Fm-3m TaC(100) on F-43m AlSb(111)A, fit 2 | ML-r2SCAN+rVV10 (remark: this method failed a lab check) | ideal work of separation (W_sep): 1.27 J/m2